Machine-learning estimates, not calculations

At the estimated r²SCAN+rVV10 level, a film of tetragonal CrO2(101) on hexagonal Mg(0001) shows a work of separation of 2.7 J/m².

According to estimated r²SCAN+rVV10, a film of Sr(001) on orthorhombic perovskite-structured SrHfO3(001) (remark: this method failed a lab check: a work of adhesion's change between two substrates) has a work of separation of 1 J/m².